Rough figures, taken from calculations and perturbed at random

We ran approximate HSE06 on a strontium–tantalum defect pair (Sr_{Hf}–Ta_{Hf}) in ferroelectric orthorhombic hafnium dioxide and found that its binding energy of the complex (positive = bound) for (Sr_{Hf}-Ta_{Hf})′′ from Sr_{Hf}′′ + Ta_{Hf}× is 0.35 eV.